Properties predicted by machine learning for possibly hypothetical materials.

ML-r2SCAN+rVV10 run on P63/mmc La(0001) on Cmc21 WP2(021) finished: work function of La minus that of WP2 = -1.6 eV
ML-DFT-r2SCAN run on Sr5Ca3Hg2P10 (P-62m) finished: αe = 73 Å³ per formula unit
ML-DFT-r2SCAN run on NbMnSb (#189) finished: spin polarisation of the current = -2 %
ML-r2SCAN+rVV10 run on BaCSnBi (#63) finished: width of the energy range where the principal components of Re ε differ in sign = 0.82 eV